Neural-network predictions for known or invented materials (not calculations).

[ML-r2SCAN+rVV10 with HSE06 band edges] InSbTe3 (space group R3m), interstitial H, in the growth that favours it most (remark: further charges may be stable): formation energy with Fermi level in mid gap = 1.40 eV
[ML-r2SCAN+rVV10 with HSE06 band edges] K1 Na1 Te1 (space group Pnma, no. 62), Sb_{Te}, growth conditions most conducive to defect formation (remark: further charges may be stable): formation energy with Fermi level in mid gap = 0.63 eV
[ML-r2SCAN with HSE06 band edges] ordered Ti₀.₇₅Zr₀.₂₅O₂ (space group C222, no. 21), Nb_{Ti}, growth conditions most conducive to defect formation (remark: further charges may be stable): formation energy with Fermi level in mid gap = -0.88 eV
[an ML model of the study of a defect (r2SCAN, against HSE06's band edges)] CuZn2GaTe4 (space group I-42m), Ni on Ga's site (remark: further charges may be stable): defect's formation energy in mid-gap, under the growth that favours it = 0.42 eV
[ML-r2SCAN with HSE06 band edges] Ba1 Cu1 F1 Se1 (space group P4/nmm, no. 129), Br_{Se}, growth conditions most conducive to defect formation (remark: further charges may be stable): formation energy with Fermi level in mid gap = 1.71 eV
[ML-r2SCAN with HSE06 band edges] B5 Be1 Ge1 Mg1 (space group Cmce, no. 64), Be_{Ge}, growth conditions most conducive to defect formation (remark: further charges may be stable): formation energy with Fermi level in mid gap = 1.61 eV
[an ML model of the study of a defect (r2SCAN+rVV10, against HSE06's band edges)] Cu2 Se4 Tl2 U1 (space group C2/m, no. 12), U_{Tl} (remark: further charges may be stable): defect's formation energy in mid-gap, under the growth that favours it = 1.65 eV
[ML-r2SCAN+rVV10 with HSE06 band edges] EuBa2P2 (space group P-3m1), interstitial Eu, in the growth that favours it most (remark: further charges may be stable): formation energy with Fermi level in mid gap = 1.00 eV
[ML-r2SCAN+rVV10 with HSE06 band edges] BaSe (barium monoselenide) (space group Fm3̄m, no. 225), I_{Se}, growth conditions most conducive to defect formation (remark: further charges may be stable): formation energy with Fermi level in mid gap = -1.18 eV
[ML-r2SCAN with HSE06 band edges] alpha-La₂W₂O₉, N_{O}, growth conditions most conducive to defect formation (remark: further charges may be stable): formation energy with Fermi level in mid gap = 2.02 eV
[ML-r2SCAN with HSE06 band edges] DyPTe4 (space group I41/acd), Te vacancy, in the growth that favours it most (remark: further charges may be stable): formation energy with Fermi level in mid gap = 0.93 eV
[ML-r2SCAN+rVV10 with HSE06 band edges] Cu1 S3 Sb1 (space group R3̄, no. 148), Ge_{Sb}, growth conditions most conducive to defect formation (remark: further charges may be stable): formation energy with Fermi level in mid gap = 0.95 eV
[ML-r2SCAN+rVV10 with HSE06 band edges] Bi1 S12 Sb7 (space group C2/m, no. 12), S_{Bi}, growth conditions most conducive to defect formation (remark: further charges may be stable): formation energy with Fermi level in mid gap = 0.81 eV
[ML-r2SCAN with HSE06 band edges] Cu3AsS4 (space group Pmn21), Ru on Cu's site, in the growth that favours it most (remark: further charges may be stable): formation energy with Fermi level in mid gap = 2.81 eV
[ML-r2SCAN with HSE06 band edges] AsAgPtS3 (space group P212121), Tm on Ag's site, in the growth that favours it most (remark: further charges may be stable): formation energy with Fermi level in mid gap = 2.35 eV
[an ML model of the study of a defect (r2SCAN, against HSE06's band edges)] In4Sn3O12 (space group P-1), interstitial H (remark: further charges may be stable): defect's formation energy in mid-gap, under the growth that favours it = -0.87 eV
[ML-r2SCAN with HSE06 band edges] Be1 Mg1 P2 Sb2 Si2 (space group P1̄, no. 2), O_{Sb}, growth conditions most conducive to defect formation (remark: further charges may be stable): formation energy with Fermi level in mid gap = 3.06 eV
[an ML model of the study of a defect (r2SCAN+rVV10, against HSE06's band edges)] Na2TaNbO4 (space group Pmma), interstitial H (remark: further charges may be stable): defect's formation energy in mid-gap, under the growth that favours it = 2.69 eV
[ML-r2SCAN with HSE06 band edges] CaO (calcia) (space group Fm3̄m, no. 225), Fᵢ, growth conditions most conducive to defect formation (remark: further charges may be stable): formation energy with Fermi level in mid gap = 2.23 eV
[ML-r2SCAN+rVV10 with HSE06 band edges] SiP₂ (silicon diphosphide) (space group Pbam, no. 55), Ge_{P}, growth conditions most conducive to defect formation (remark: further charges may be stable): formation energy with Fermi level in mid gap = 0.85 eV
[an ML model of the study of a defect (r2SCAN+rVV10, against HSE06's band edges)] ordered In₀.₂₅Al₀.₇₅Sb (space group P4̄3m, no. 215), Pt_{Al} (remark: further charges may be stable): defect's formation energy in mid-gap, under the growth that favours it = 2.76 eV
[ML-r2SCAN with HSE06 band edges] Ni1 O2 Sr1 (space group Cmcm, no. 63), V_{O}, growth conditions most conducive to defect formation (remark: further charges may be stable): formation energy with Fermi level in mid gap = 1.48 eV
[ML-r2SCAN with HSE06 band edges] Li8TaNb7O24 (space group R3), Ti on Ta's site, in the growth that favours it most (remark: further charges may be stable): formation energy with Fermi level in mid gap = 0.43 eV